Estimates, from a fitted model

For each compound: ML-estimated elastic constant C44 [GPa]; ML-estimated atomic volume [Å³ per atom]; ML-estimated melting point [K]; ML-estimated room-temperature thermal conductivity [W/(m K)]; ML-estimated Debye temperature θ_D [kelvin]
MnAlPd2 = 80, 14.6, 1612, 40, 275
Er2Ga4Cu2Ge2O15 = 47, 12.0, 1662, 3.0, 435
V0.2W0.8 = 130, 15.4, 3042, 130, 378
Y2Ta3VO13 = 59, 12.3, 1836, 2.1, 427
Pt0.93Au0.07 = 78, 15.2, 1839, 51, 232
BrCdHI2 = 6.7, 30, 523, 0.55, 121
LaRhSi = 25, 21, 1704, 9, 210
Rb3Sc2F9 = 17, 16.8, 1129, 2.1, 314
K6MgBr8 = 6.3, 34, 878, 1.0, 171
Li9Tl3Cr = 17, 18.5, 698, 18, 217
Cu0.91Au0.09 = 74, 12.3, 1260, 230, 315
aluminium monoselenide (AlSe) = 9, 24, 1375, 14, 243
PtAu = 53, 15.8, 1593, 120, 209
Tb2FeO4 = 49, 13.3, 2063, 2.8, 380
Sr5Sb3O12F = 45, 14.9, 2042, 1.6, 394
SrMg0.1Nb0.9O3 = 74, 12.9, 2055, 13, 480